Estimated by a model fitted to DFT

We ran surrogate r2SCAN+rVV10 on PdHg(101)/Ba₂OTe(001) (remark: this method failed a lab check: work of separation) and found that its work of separation is 0.73 J/m².